Task: estimate the ML-r2SCAN+U result for Ba2CoWO6 (Immm).
Answer: distance to the next valence band of its spin 0.04 eV

Q: What does ML-r2SCAN+U give for MnVTaO6 (P63mc)?
A: The distance to the next valence band of its spin is 0.00 eV.

Q: What does ML-DFT (r2SCAN) give for ZrCu2NiF11 (Cm)?
A: The distance to the next valence band of its spin is 0.21 eV.

Q: What does ML-r2SCAN+U give for Tb2NiMnO6 (P21/c)?
A: The distance to the next valence band of its spin is 0.00 eV.